Estimates, from a fitted model

Columns: ML-estimated static dielectric constant; ML-estimated volume per atom [Å³]; ML-estimated Debye temperature [kelvins]; ML-estimated formation enthalpy [eV/atom]; ML-estimated band gap [eV]
Hf$_{0.85}$In$_{0.15}$O$_{1.925}$ 19 11.70 446 -3.6 5.41
Ba$_{6}$Nd$_{2}$Ho$_{3}$Nb$_{7}$O$_{31}$ 38 14.44 390 -3.4 3.87
Ba$_{2}$HoNbGd$_{0.0007}$Ce$_{0.0173}$O$_{6.04}$ 40 15.02 437 -3.4 3.83
sodium stannite 10 17.02 309 -1.6 2.66
Zr0.08Ti0.92PbO3 120 12.96 313 -2.5 3.70
EuHNbO6 [Pnma] 15 12.11 354 -2.3 2.68
Ba2RhNbO6 24 13.34 451 -2.7 1.95
CaMg3Pt4O12 12 10.48 442 -1.7 1.98
CsTaAs2 [I-42d] 12 34.2 142 -0.45 0.86
orthorhombic antimony pentasulfide [Pbam] 46 24.7 208 -0.19 1.85
NdBePO 18 15.42 462 -2.2 2.00
Ca$_{2}$NiSi$_{2}$O$_{7}$ 11 12.57 506 -3.0 5.19
Ca$_{0.86}$Sr$_{0.14}$MnO$_{3}$ 38 10.55 623 -2.6 1.45
tetragonal Zn$_{0.7}$Cd$_{0.3}$I$_{2}$ [I4$_{1}$/acd] 6.6 37.9 122 -0.74 3.72
Ru$_{0.96}$Cd$_{0.04}$O$_{2}$ 17 10.49 560 -1.1 0.53
Li$_{3}$NdMo$_{3}$O$_{12}$ 9 14.00 357 -2.4 3.64
Ca3NiO4 12 12.53 572 -2.7 3.52
Gd$_{3}$AlO$_{6}$ 14 13.65 419 -3.7 5.97
monoclinic BaHfNb$_{2}$O$_{8}$ [P2/c] 37 13.55 390 -3.3 3.90
Li$_{4}$AlTaO$_{6}$ 15 9.04 583 -2.8 5.13
CaSnGe2O7 10 12.99 442 -2.3 4.75
Tm$_{2}$YIO$_{4}$ 13 17.05 293 -3.6 4.65
Na1.72Ag0.28WO4 8 14.26 300 -2.1 3.55
SmHfTaO6 27 12.87 430 -3.6 4.29
SrFeAs2O7 9 13.45 368 -2.0 2.81
BaIrNd2O6 20 14.45 340 -2.8 0.63
Cd$_{2}$Si 23 21.9 273 0.02 0.51
triclinic Mg$_{2}$B$_{2}$Se$_{5}$ [P$\bar{1}$] 8 21.4 236 -0.77 2.76
NdTlO$_{3}$ 20 14.59 320 -2.3 2.42
K$_{3}$Sm(NbO$_{4}$)$_{2}$ 13 17.07 326 -2.9 4.68
Cu$_{1.87}$Mn$_{0.43}$Fe$_{0.7}$BO$_{4.9}$Cl$_{0.1}$ 12 10.67 441 -1.6 1.59
LiNbSe2 16 17.80 334 -1.2 1.00